# A fitted model's guesses for possibly hypothetical materials (not calculations)

ML-DFT (r2SCAN) run on Cs2Pt3Se4 (Fmmm) finished: mean lattice thermal conductivity with one isotope of each element at 300 K by the Boltzmann equation in r2SCAN = 1.92 W/(m K)
ML-DFT (r2SCAN) run on Li2SrSiSe4 (I-42m), at 300 K finished: isotopically pure lattice thermal conductivity = 2.62 W/(m K)
ML-DFT (r2SCAN) run on ZnIn2SnAs4 (I-42m) finished: mean lattice thermal conductivity with one isotope of each element at 300 K by the Boltzmann equation in r2SCAN = 16.9 W/(m K)
ML-r2SCAN+rVV10 run on NdU2Ag2AsI13 (No. 4) finished: mean lattice thermal conductivity with one isotope of each element at 300 K by the Boltzmann equation in r2SCAN = 0.261 W/(m K)